Estimates, from a fitted model

Columns: ML-estimated volume per atom [Å³]; ML-estimated modulus of elasticity [GPa]
Ni₂ZnTa₂O₈ = 10.90 200
YbP₆S₈ = 23.3 32
AgRbI₂ = 39.1 16
Be₂LiK₂F₇ = 13.36 38
BCd₂FN₂ = 13.69 73
Sm₄S₂O₁₁ = 12.80 120
ZnSc₂Ru = 17.46 130
NbSiN = 11.85 390
Mo₄V₃ = 14.71 230
ZnIrY₄ = 25.4 80
MoKBO₅ = 14.10 62
CoHoK₅Si₂O₉ = 15.85 72
PtIF₂N = 20.2 26
EuSiPd3 [Pm-3m] = 17.18 110
InFeSm₃S₇ = 21.8 74
CuSrAsO₄ = 14.74 79
Co₁₉Tm₅O₆ = 12.40 180
Re₃K₂OF₁₂ = 14.53 48
Na₃BSb₂O₈ = 12.32 90
MgBa₃CsSb₇Se₁₅ = 30.2 35
GdAs₃C₃NClO₁₃ = 16.12 43
Fe₃Si₂Te₆ = 24.9 43
HoPtF7 = 13.95 45
YB2Pt1.2Pd0.8C = 12.75 210